These calculated values have been blurred a little, so none is exact

1. monoclinic HfO2, Sn_Hf-H_i pair: approximate HSE06 location of ε(-1/-3) above the valence band edge 4.62 eV